Machine-learning estimates, not calculations

{"formula": "bcc Li(100) on tetragonal Sr3Ti2O7(001)", "xc": "surrogate r2SCAN+rVV10", "remark": "this method failed a lab check: work of separation", "interface separation energy [J m-2]": 1.04}
{"formula": "Ba(110) on RuB2(110) (ruthenium diboride structure)", "xc": "surrogate r2SCAN+rVV10", "remark": "this method has passed no lab check, and failed one on pairs that react", "work of interfacial separation per unit area [J m-2]": 2}
{"formula": "Y(0001)/RuO2(110)", "xc": "surrogate r2SCAN+rVV10", "remark": "this method has passed no lab check, and failed one on pairs that react", "work of interfacial separation per unit area [J m-2]": 5.65}
{"formula": "tetragonal TiAl(001) on cubic Nb3Al2C(100)", "xc": "surrogate r2SCAN+rVV10", "interface separation energy [J m-2]": 4.28}
{"formula": "Sb(0001)/ReB2(10−10)", "xc": "surrogate r2SCAN+rVV10", "remark": "this method has passed no lab check, and failed one on pairs that react", "work of interfacial separation per unit area [J m-2]": 1.71}
{"formula": "tetragonal Ba2Nb5O9(001) on β-Mo2N(001)", "xc": "surrogate r2SCAN+rVV10", "interface separation energy [J m-2]": 3.24}
{"formula": "cubic Li2AgSb(110) on ferroelectric orthorhombic ZrO2(100)", "xc": "surrogate r2SCAN+rVV10", "interface separation energy [J m-2]": 0.9}
{"formula": "Fd-3m ScNi2(100) on Fd-3m SrPd2(100)", "xc": "surrogate r2SCAN+rVV10", "interface separation energy [J m-2]": 2.86}
{"formula": "Fd-3m ZrMo2(111) on F-43m GaP(110)", "xc": "surrogate r2SCAN+rVV10", "remark": "this method failed a lab check: work of separation", "interface separation energy [J m-2]": 3.2}
{"formula": "hexagonal Nb2GaC(0001) on rhombohedral TlErS2(0001)", "xc": "surrogate r2SCAN+rVV10", "remark": "this method failed a lab check: work of separation", "interface separation energy [J m-2]": 1.27}
{"formula": "orthorhombic ZrTe5(021) on cubic AgSbF6(110)", "xc": "surrogate r2SCAN+rVV10", "remark": "this method failed a lab check: work of separation", "interface separation energy [J m-2]": 0.32}
{"formula": "body-centered tetragonal In(110) on NaCl-type NaH(100)", "xc": "surrogate r2SCAN+rVV10", "remark": "this method failed a lab check: work of separation", "interface separation energy [J m-2]": 0.42}
{"formula": "rhombohedral Bi3Se4(0001) on bcc K(110)", "xc": "surrogate r2SCAN+rVV10", "interface separation energy [J m-2]": 1.46}
{"formula": "1T-PtTe2(0001) on SiC(111)B [F-43m]", "xc": "surrogate r2SCAN+rVV10", "remark": "this method failed a lab check: work of separation", "interface separation energy [J m-2]": 0.86}
{"formula": "cubic YB6(110) on rhombohedral BaGeF6(01-12)", "xc": "surrogate r2SCAN+rVV10", "remark": "this method failed a lab check: work of separation", "interface separation energy [J m-2]": 1.08}
{"formula": "pyrite-type PdAs2(111) on α-Ta(110)", "xc": "surrogate r2SCAN+rVV10", "interface separation energy [J m-2]": 3.71}